Values estimated by a neural network (not simulated directly).

Q: What does ML-DFT-r2SCAN give for BiNbO4 in P42mc?
A: The hole mass is 1.4 m_e.

Task: estimate the ML-r2SCAN+U result for monoclinic Cs2Co3V2O10H2 in C2/m.
Answer: hole mass 12 m_e

Task: estimate the ML-DFT-r2SCAN result for monoclinic Ag10Cd2AlSb3S13 in Pm.
Answer: hole mass 1.1 m_e

Q: What does ML-r2SCAN, without spin-orbit coupling, averaged at 300 K, over all directions give for YCoHfN3 in Cm?
A: The mean hole mass is 2.2 mₑ.

Q: What does ML-r2SCAN+rVV10 give for Rb2KH3 in Immm?
A: The hole mass is 1.3 m_e.

Task: estimate the ML-DFT-r2SCAN result for triclinic V5Zn6Li5NaSbO24 in P1.
Answer: hole mass 9 m_e

Task: estimate the ML-DFT-r2SCAN result for triclinic PbK4O4 in P-1.
Answer: hole mass 15 m_e

Q: What does ML-DFT-r2SCAN give for monoclinic KHSO3 in Cm?
A: The hole mass is 6 m_e.

Task: estimate the ML-DFT-r2SCAN result for orthorhombic PdSiS3 in Pbam.
Answer: hole mass 1.7 m_e

Q: What does ML-r2SCAN+rVV10 give for monoclinic Cu3Y2LaSr3Te9 in P21?
A: The hole mass is 0.6 m_e.

Task: estimate the ML-r2SCAN+rVV10 result for trigonal Tl8K14Cs7I28Cl in P-3m1.
Answer: hole mass 2.5 m_e

Task: estimate the ML-DFT-r2SCAN result for monoclinic Ba3SeO6 in C2/m.
Answer: hole mass 3.1 m_e